Machine-learning estimates, not calculations

crystal & functional & remark & result \\
\hline
Zr(0001)/fluorite-structured SrF₂(110) stack & surrogate r2SCAN+rVV10 & this method failed a lab check: a work of adhesion's change between two substrates & ideal work of separation (W_sep) 0.89 J/m2 \\
hexagonal NbB₂(0001) on top of rhombohedral AgScO₂(112̄0) & surrogate r2SCAN+rVV10 & this method failed a lab check: work of separation & separation work 2.97 J/m2 \\